| Formula | Symmetry | Case | Method | Remark | Result |
|---|---|---|---|---|---|
| Cr2Sc2Pt2Ru | I4/mmm | - | ML-DFT-r2SCAN | - | root-mean-square Fermi velocity 3.97 ×10⁵ m/s |
| orthorhombic Co2SnO5 | Cmcm | Sn vacancy | ML-DFT-HSE06 | further charges may be stable | donor level (+1/0) below E_c 2.25 eV |